Estimated by a model fitted to DFT

Formula, Functional, Remark, Interfacial work of separation [J m-2]
NdMg₂(111) on CsAu(110), surrogate r2SCAN+rVV10, this method failed a lab check: work of separation, 1
ThSe₂(101) on As₂S₃(010), surrogate r2SCAN+rVV10, -, 0.28
Pnma TiB(001) on I-42d AgGaTe2(110), surrogate r2SCAN+rVV10, this method failed a lab check: work of separation, 2.22
ZnTiO₃(0001) on BaMg₂P₂(0001), surrogate r2SCAN+rVV10, -, 1.64
MgPd(111) on Ba₃MgNb₂O₉(0001), surrogate r2SCAN+rVV10, this method failed a lab check: work of separation, 1.81
Pd(110) on GaAs(111)A, surrogate r2SCAN+rVV10, this method failed a lab check: work of separation, 3.06
Im-3m Li(110) on P6/mmm SrAg5(0001), surrogate r2SCAN+rVV10, -, 1.7
BaAg₂(112) on Tm(0001), surrogate r2SCAN+rVV10, -, 1.99
LaS(100) on Ba₅Ta₄O₁₅(0001), surrogate r2SCAN+rVV10, this method failed a lab check: work of separation, 0.83
IrSi(010) on BP(111)B, surrogate r2SCAN+rVV10, this method failed a lab check: work of separation, 2.82
P6/mmm VB2(10-12) on Fdd2 Ba3P4(010), surrogate r2SCAN+rVV10, this method failed a lab check: work of separation, 2.05
interface between Ir(001) and Al-terminated 211 MAX-type Ti₂AlN(0001), surrogate r2SCAN+rVV10, "this method has passed no lab check, and failed one on pairs that react", 5.73
Rb₂S(110) on Sc₂S₃(001), surrogate r2SCAN+rVV10, -, 0.78
Nb₅N₆(0001) on Pd₁₃Te₃(111), surrogate r2SCAN+rVV10, -, 2.99
F-43m ZnSe(110) on P3121 Se(10-10), surrogate r2SCAN+rVV10, -, 0.21
YB₄(100) on Fe₃Al₂Si₄(001), surrogate r2SCAN+rVV10, -, 2.95
P63/mmc Dy(0001) on I41/amd YSi2(103), surrogate r2SCAN+rVV10, -, 2.43
LaRh₂(100) on ZrSe₃(001), surrogate r2SCAN+rVV10, this method failed a lab check: work of separation, 1.79
P-6m2 MoP(10-11) on Pm-3m TiRu(110), surrogate r2SCAN+rVV10, -, 4.38
Nb₂GaC(0001) on Ti(101̄1), surrogate r2SCAN+rVV10, -, 4.59
YP(100) on Al(100), surrogate r2SCAN+rVV10, -, 1.13
LaRu₂(100) on LaZn₅(101̄0), surrogate r2SCAN+rVV10, -, 3.15
Al(100) on AlTi₄N₃(0001), surrogate r2SCAN+rVV10, -, 4.26
NiSi₂(110) on SbI₃(101̄1), surrogate r2SCAN+rVV10, this method failed a lab check: work of separation, 0.41
TaS₃(102̄) on TmIn₃(100), surrogate r2SCAN+rVV10, -, 1.52
CoSi(100) on Ni₃P(100), surrogate r2SCAN+rVV10, -, 3.61
MoSi₂(101) on ThNi₂(0001), surrogate r2SCAN+rVV10, -, 4.6
Au(100) on Pd₃S(001), surrogate r2SCAN+rVV10, -, 2.33
Mo₂C(101) on Ag(110), surrogate r2SCAN+rVV10, -, 2.57
Pnnm CaCl2(010) on I-42d AgGaS2(101), surrogate r2SCAN+rVV10, -, 0.62
Sn(110) on YNiSb(110), surrogate r2SCAN+rVV10, this method failed a lab check: work of separation, 1.59
BaZnF₄(010) on ScF₃(110), surrogate r2SCAN+rVV10, -, 0.81